Approximate values from a learned model for real and hypothetical materials (not calculations):

According to ML-DFT-r2SCAN, Ga3IrPt4La2 (P-4m2) has an imaginary part of the dielectric function at 633 nm of 17.9.
According to ML-r2SCAN+U shifted to the HSE06 gap, MoCoNi2O6 (R3) has a Δn(λ → ∞) of 0.065.